# Properties predicted by machine learning for possibly hypothetical materials

ML-HSE06 predicts that N on O's site in Sb2S6O21 [P-1] (remark: further charges may be stable) has a transition level above valence band (0/-1) of 1.46 eV.
ML-r2SCAN with HSE06 band edges predicts that a N_O center in FeSbO [P21/c] (remark: further charges may be stable) has a transition level above valence band (0/-1) of 0.25 eV.
ML-DD-RSH-CAM gives a P_Se center in AgZnInSe3 [Cm] (remark: further charges may be stable) a transition level above valence band (0/-1) of 0.45 eV.
ML-r2SCAN with HSE06 band edges gives a Fe_Zn center in ZnGeO3 [R3c] (remark: further charges may be stable) a transition level above valence band (0/-1) of 4.15 eV.
ML-HSE06 predicts that an Al_Si center in Cu2CdSiTe4 [I-42m] (remark: further charges may be stable) has a transition level above valence band (0/-1) of 0.04 eV.
ML-r2SCAN+rVV10 with HSE06 band edges gives a Mg_Ga center in ordered GaSb0.75As0.25 [I-42m] (remark: further charges may be stable) a transition level above valence band (0/-1) of 0.01 eV.
ML-r2SCAN with HSE06 band edges predicts that a Ni_Zn center in ZnSiAs2 [I-42d] (remark: further charges may be stable) has a transition level above valence band (0/-1) of 0.82 eV.
ML-DD-RSH-CAM gives a Li_Zn center in ordered Cd0.5Zn0.5O [Pna21] (remark: further charges may be stable) a transition level above valence band (0/-1) of 1.03 eV.
ML-r2SCAN+rVV10 with HSE06 band edges gives Sb on La's site in RbLaSb2Se2S3 [P21/c] (remark: further charges may be stable) a transition level above valence band (0/-1) of 1.56 eV.
ML-r2SCAN with HSE06 band edges predicts that an Al_Zr center in SrZr(PO4)2 [P-1] (remark: further charges may be stable) has a transition level above valence band (0/-1) of 1.76 eV.
ML-r2SCAN+rVV10 with HSE06 band edges predicts that a Ge_As center in BeGeAs8Se16 [F-43m] (remark: further charges may be stable) has a transition level above valence band (0/-1) of 0.44 eV.
ML-r2SCAN with HSE06 band edges predicts that As on O's site in Ac3Al5O12 [Ia-3d] (remark: further charges may be stable) has a transition level above valence band (0/-1) of 3.37 eV.
ML-DD-RSH-CAM gives a P_S center in BaS3 [P-421m] (remark: further charges may be stable) a transition level above valence band (0/-1) of 1.38 eV.
ML-HSE06 predicts that a Cr_Bi center in NaBiTe2 [Fd-3m] (remark: further charges may be stable) has a transition level above valence band (0/-1) of 0.87 eV.
ML-HSE06 predicts that an As_S center in SrCu2GeS4 [P3221] (remark: further charges may be stable) has a transition level above valence band (0/-1) of 0.84 eV.
ML-r2SCAN+rVV10 with HSE06 band edges gives a N_Te center in BeZn3Te4 [P-43m] (remark: further charges may be stable) a transition level above valence band (0/-1) of 0.09 eV.
ML-DD-RSH-CAM gives a Ca_Mg center in CaMg3GeN4 [I41/a] (remark: further charges may be stable) a transition level above valence band (0/-1) of 3.95 eV.
ML-r2SCAN with HSE06 band edges gives a Ti_W center in Ba3WN4 [Cm] (remark: further charges may be stable) a transition level above valence band (0/-1) of 1.03 eV.
ML-HSE06 predicts that a Nd_Mo center in MoS2 [P63/mmc] (remark: further charges may be stable; 4f levels left out) has a transition level above valence band (0/-1) of 0.21 eV.
ML-HSE06 gives a Sc_Mg center in wurtzite-derived Mg2PN3 (remark: further charges may be stable) a transition level above valence band (0/-1) of 4.41 eV.
ML-r2SCAN with HSE06 band edges gives a Li_Sr center in SrSiN2 [P21/c] (remark: further charges may be stable) a transition level above valence band (0/-1) of 0.42 eV.
ML-DD-RSH-CAM gives a Mg_In center in InAl2P3 [Cc] (remark: further charges may be stable) a transition level above valence band (0/-1) of 0.08 eV.
ML-DD-RSH-CAM gives F vacancy in BaCa2GaO4F [I4/mcm] (remark: further charges may be stable) a transition level above valence band (0/-1) of 6.35 eV.
ML-r2SCAN+rVV10 with HSE06 band edges gives an O_Br center in Hf8Ti2Br7N11 [P21] (remark: further charges may be stable) a transition level above valence band (0/-1) of 0.32 eV.
ML-HSE06 gives a Li_Cd center in CdGaSbSe [R3m] (remark: further charges may be stable) a transition level above valence band (0/-1) of 0.02 eV.
ML-r2SCAN with HSE06 band edges gives a F_S center in MgS [R3m] (remark: further charges may be stable) a transition level above valence band (0/-1) of 3.90 eV.
ML-HSE06 gives a Li_Zn center in ordered Hg0.5Zn0.5S [Pna21] (remark: further charges may be stable) a transition level above valence band (0/-1) of 0.06 eV.
ML-HSE06 predicts that an As_Se center in SrCuLaSe2S [Cmcm] (remark: further charges may be stable) has a transition level above valence band (0/-1) of 0.77 eV.
ML-HSE06 predicts that a Sn_Si center in GeSi2 [P41] (remark: further charges may be stable) has a transition level above valence band (0/-1) of 1.36 eV.
ML-r2SCAN+rVV10 with HSE06 band edges predicts that Sc on Ga's site in Sr2GaAlSe5 [Cmc21] (remark: further charges may be stable) has a transition level above valence band (0/-1) of 2.37 eV.
ML-r2SCAN with HSE06 band edges gives a Mg_La center in LaOF [P4/nmm] (remark: further charges may be stable) a transition level above valence band (0/-1) of 1.26 eV.
ML-r2SCAN+rVV10 with HSE06 band edges predicts that N on Se's site in BaCuScTe2Se [Cmcm] (remark: further charges may be stable) has a transition level above valence band (0/-1) of 0.00 eV.